According to ML-r2SCAN shifted to the HSE06 gap, LiBa2Ga2F11 (I4/mmm) has an Abbe number of 102. At the ML-r2SCAN+rVV10 shifted to the HSE06 gap level, C15H11BrO4 (P2_1) shows an Abbe number of 16.0.